Estimates for ideal, clean interfaces

Calculations on a Ru(10-10)/RbLuS2(0001) stack with surrogate r²SCAN+rVV10 (remark: this method failed a lab check: work of separation) yield an ideal work of separation of 0.55 J m-2.

With surrogate r²SCAN+rVV10, we obtain for a LaMg2(100)/NaI(110) stack (remark: this method failed a lab check: work of separation) an ideal work of separation of 0.52 J m-2.

Calculations on P4/mmm MnPd(110) on P63mc MoN(10-11) with surrogate r²SCAN+rVV10 yield an ideal work of separation of 2.9 J m-2.

Calculations on AlF3(11−20) covered by Mg(0001) with surrogate r²SCAN+rVV10 (remark: this method failed a lab check: a work of adhesion's change between two substrates) yield an ideal work of separation of 0.44 J m-2.

With surrogate r²SCAN+rVV10, we obtain for I41/amd Mo2N(001) on I-43m Ca4Al6O13(100) (remark: this method failed a lab check: work of separation) an ideal work of separation of 1.95 J m-2.

With surrogate r²SCAN+rVV10, we obtain for a TbZn(110)/Nb3B4(101) stack an ideal work of separation of 3.45 J m-2.

With surrogate r²SCAN+rVV10, we obtain for Pm-3m TmTl(110) on Fm-3m Pb(110) an ideal work of separation of 1.38 J m-2.

With surrogate r²SCAN+rVV10, we obtain for Bi2O3(010) covered by K(110) (remark: this method failed a lab check: a work of adhesion's change between two substrates) an ideal work of separation of 0.7 J m-2.

With surrogate r²SCAN+rVV10, we obtain for a KLaO2(0001)/hexagonal ZnS(10-10) [4H polytype] stack an ideal work of separation of 0.29 J m-2.

With surrogate r²SCAN+rVV10, we obtain for an YPd3(100)/AlB2(10-11) stack an ideal work of separation of 3.47 J m-2.

With surrogate r²SCAN+rVV10, we obtain for Pm-3m NiAl(110) on P4/mmm BaNb7O9(001) an ideal work of separation of 1.4 J m-2.

With surrogate r²SCAN+rVV10, we obtain for rutile-structured GeO2(101) covered by In(101) (remark: this method failed a lab check: a work of adhesion's change between two substrates) an ideal work of separation of 1.26 J m-2.

With surrogate r²SCAN+rVV10, we obtain for I4/mcm Nb5Si3(101) on Pnma IrGe(011) an ideal work of separation of 3.81 J m-2.

Calculations on LiCl(001) covered by TiN(001) with surrogate r²SCAN+rVV10 (remark: this method failed a lab check: a work of adhesion's change between two substrates) yield an ideal work of separation of 0.4 J m-2.

Calculations on a Zr2InN(0001)/Ti3AlC(110) stack with surrogate r²SCAN+rVV10 yield an ideal work of separation of 4.41 J m-2.

With surrogate r²SCAN+rVV10, we obtain for Fm-3m Li2Se(110) on Immm RbO(011) an ideal work of separation of 0.25 J m-2.

Calculations on a ScSe(100)/V3Sb(100) stack with surrogate r²SCAN+rVV10 yield an ideal work of separation of 1.78 J m-2.

Calculations on a Pt2B(10-10)/FeNi3(111) stack with surrogate r²SCAN+rVV10 yield an ideal work of separation of 3.98 J m-2.

With surrogate r²SCAN+rVV10, we obtain for a ScAlN2(010) [wurtzite (10-10)]/SrZn2As2(10-11) stack an ideal work of separation of 1.38 J m-2.

Calculations on F-43m GaN(100) on R3m GeTe(11-20) with surrogate r²SCAN+rVV10 yield an ideal work of separation of 2.09 J m-2.

With surrogate r²SCAN+rVV10, we obtain for a Th(110)/GeSe(100) stack (remark: this method failed a lab check: work of separation) an ideal work of separation of 2.48 J m-2.

Calculations on a CrO2(101)/NbO(100) stack with surrogate r²SCAN+rVV10 yield an ideal work of separation of 3.81 J m-2.

With surrogate r²SCAN+rVV10, we obtain for W5Si3(101) covered by Re(0001) (remark: this method has passed no lab check, and failed one on pairs that react) an ideal work of separation of 5.04 J m-2.

With surrogate r²SCAN+rVV10, we obtain for a MgPd(100)/CdTe(100) stack (remark: this method failed a lab check: work of separation) an ideal work of separation of 1.65 J m-2.